{"formula": "non-crystalline P63Ga21B16", "xc": "ML-DFT (r2SCAN)", "remark": "a learned potential made the glass", "volumetric mass density [g/cm^3]": 3.66}
{"formula": "K2Th2S5", "sg": "Cmce", "case": "(112) surface, from the bulk band edges", "xc": "ML-DFT (r2SCAN)", "E_vac − E_VBM [eV]": 4.99}
{"formula": "Mo2GaC (10-10) [P63/mmc] on top of WB2 (0001) [P63/mmc]", "xc": "ML-r2SCAN+rVV10", "remark": "this method failed a lab check", "work of separation W_sep [J/m2]": 3.72}
{"formula": "Rh5Cs3 intermetallic", "sg": "Pmma, no. 51", "case": "(201)-oriented surface", "xc": "ML-DFT (r2SCAN)", "workfunction [eV]": 2.04}
{"formula": "Ti3SnPo4O16", "sg": "C2, no. 5", "case": "vacant oxygen site (Va_O)", "xc": "ML-hybrid DFT (HSE06)", "remark": "further charges may be stable", "(0/-) defect level above the top of the valence band [eV]": 3.21}
{"formula": "Fm-3m Co2MnSi(110) on R-3m Sb(0001)", "xc": "ML-r2SCAN+rVV10", "remark": "this method failed a lab check", "work of separation W_sep [J/m2]": 1.51}
{"formula": "CaMgC2O6 (10-11) [R-3]/InGaZnO4 (11-20) [R3m]", "xc": "ML-r2SCAN+rVV10 with HSE06 band edges", "valence band lineup (CaMgC2O6 measured from InGaZnO4) [eV]": -0.95}
{"formula": "amorphous Fe47Co21B13Ta19", "xc": "ML-DFT (r2SCAN)", "remark": "a learned potential made the glass", "volumetric mass density [g/cm^3]": 10.37}